Surrogate-model predictions

According to ML-estimated r2SCAN+rVV10, a Ni(111) coating on NbC(001) (remark: this method has passed no lab check, and failed one on pairs that react) has an ideal work of separation (W_sep) of 3.1 J/m^2.